Estimates from a network trained on simulations for materials that may not exist (not calculations):

Formula  Symmetry  System  Theory  Remark  Result
NbAs(101) covered by Ru(10-10)  -  -  ML-r²SCAN+rVV10  this method failed a lab check  ideal work of separation (W_sep) 4.13 J/m²
Zn3BeSe4  I-42m  N atom occupying a Se lattice site  ML-r²SCAN with HSE06 band edges  further charges may be stable  ε(0/−1) − Ev 0.09 eV
LiHgPaS3  Cmcm  -  ML-DFT-HSE06  -  estimated band gap 1.57 eV
Lu4N2Te2S  C2/m  -  ML-DFT-r2SCAN  without LO-TO splitting  highest optical phonon frequency at Γ 669 cm^-1
InP/InxAl1−xSb (x = 0.0625) heterojunction grown on GaAs0.6P0.4(110)  -  -  ML-HSE06+SOC  this method failed a lab check  VBO (InP − In0.0625Al0.9375Sb) -1.05 eV
Pmc21 InGaN2(010) [wurtzite (10-10)] on P4/nmm PbClF(001)  -  -  ML-r²SCAN+rVV10 with HSE06 band edges  -  VBO (InGaN2 − PbClF) 1.47 eV
PtGeSe  Pca21  neutral Pt vacancy, Pt-rich  ML-DFT-r2SCAN  -  E_form 3.93 eV
InF3(01-12) grown on Ag2BaS2(0001)  -  -  ML-r²SCAN+rVV10 with HSE06 band edges  -  VBO (InF3 − Ag2BaS2) -4.96 eV
amorphous SiO2/HfO2 with an oxide layer of Rb, at 10.9×10¹⁴ cations/cm²  -  -  ML-DFT-r2SCAN  a learned potential made the glass; this method failed a lab check; the HfO2 is largely crystalline  ΔVth -2.192 V
BaCaGa9Au5  P63/m  -  ML-DFT-r2SCAN  -  estimated band gap 0.00 eV
ZrTe2S6  C2/m  -  ML-r²SCAN+rVV10  -  average electron effective mass 0.46 m₀
Ba2YNbO6  I4/m  -  ML-DFT-r2SCAN  -  optical dielectric constant calculated with r2SCAN 4.46
interface between Tl(0001) and anti-rutile-structured Ti2N(110)  -  -  ML-r²SCAN+rVV10  this method failed a lab check  separation work 2.06 J/m²
bilayer FeI3  -  -  ML-r²SCAN+rVV10  this method failed a lab check  work of adhesion (Wad) 0.215 J/m²
amorphous Ge12Te9Se66S13  -  -  ML-r²SCAN+rVV10  a learned potential made the glass  ΔEf -0.02 eV atom⁻¹
Hg0.25Cd0.5625Mg0.1875Te/HgxCd1−xTe (x = 0.125) heterojunction grown on In0.125Al0.875Sb(001)  -  -  ML-HSE06+SOC  this method failed a lab check  CBO (Hg0.125Cd0.875Te − Hg0.25Cd0.5625Mg0.1875Te) 0.01 eV
Ca3TaTi2Zn3Bi7  P4/mmm  -  ML-DFT-r2SCAN  -  bulk modulus 50.9 GPa
Ca2Ni3Ga  P63/mmc  -  ML-r²SCAN, quasi-harmonic to first order  -  mean linear thermal expansion coefficient at 300 K from r2SCAN 15.3 ppm/K
Cu(111) covered by Sn(101), lattice match 3  -  -  ML-r²SCAN+rVV10  this method failed a lab check  ideal work of separation (W_sep) 2.09 J/m²
aluminum fluoride  R-3c  Cu in an interstitial position  ML-r²SCAN with HSE06 band edges  further charges may be stable  ε(+1/0) − Ev 8.59 eV
BaZn2Si2O7  Cmcm  As atom occupying an O lattice site  ML-DD-RSH-CAM  further charges may be stable  ε(+1/0) − Ev 3.77 eV
Nb3Ga2/GaN(000-1) Schottky contact  -  -  ML-r²SCAN with HSE06 band edges  this method failed a lab check  Ec − EF at the interface 1.06 eV
LaCuO2  R-3m  Cr atom occupying a Cu lattice site  ML-DFT-HSE06  further charges may be stable  ε(+1/0) − Ev 1.70 eV
melt-quenched amorphous GeSiTeSe (atomic ratio Ge:Si:Te:Se = 27:6:20:47)  -  -  an ML model of a learned potential  -  specific mass 4.29 g cm⁻³